Learned estimates of DFT results for possibly hypothetical materials (not calculations)

When the Au (111)/LuNbO4 (010) interface is calculated with ML-r2SCAN+rVV10, the interface dipole potential is 0.4 eV.